Properties predicted by machine learning for real and hypothetical materials.

Compound	Space group	System	Functional	50% quantile of the κL-weighted phonon frequency distribution [cm^-1]
SIrAs	P6_3/mmc, #194	evaluated at temperature T = 300 K	ML-r2SCAN meta-GGA	74.5
AlGa7Si8	P1	at 300 K	ML-r2SCAN meta-GGA	46.2
MgSc2Al2Se4S3	C2, #5	evaluated at temperature T = 300 K	ML-r2SCAN meta-GGA	42.3
Ba10Sr5Sb6As3F3	Cmcm	at 300 K	ML-r2SCAN+rVV10	31.5
CuTaO3F	P-1, #2	evaluated at temperature T = 300 K	ML-r2SCAN meta-GGA	54.9
MnNi3BiF12	P1	at 300 K	ML-r2SCAN+U	43.7
Ba12BiAs9	P2_13, #198	evaluated at temperature T = 300 K	ML-r2SCAN+rVV10	23.6
BaY4Si3O13	P6_3, #173	evaluated at temperature T = 300 K	ML-r2SCAN meta-GGA	57.7
B3AlP4	P-43m, #215	evaluated at temperature T = 300 K	ML-r2SCAN meta-GGA	130
fergusonite neodymium niobate	-	evaluated at temperature T = 300 K	ML-r2SCAN meta-GGA	68.6
TiHg2GeF12	P4_2/nmc, #137	evaluated at temperature T = 300 K	ML-r2SCAN meta-GGA	45.5
Bi6WO12	R-3, #148	evaluated at temperature T = 300 K	ML-r2SCAN meta-GGA	35.9
CuAuAl2S4	I-42m, #121	evaluated at temperature T = 300 K	ML-r2SCAN meta-GGA	110
BiAlWO6	P4/mmm, #123	evaluated at temperature T = 300 K	ML-r2SCAN+U	82.2
AmSiF7	P2_1, #4	evaluated at temperature T = 300 K	ML-r2SCAN meta-GGA	44.3
Sr3O2S	P-3m1, #164	evaluated at temperature T = 300 K	ML-r2SCAN+rVV10	67.4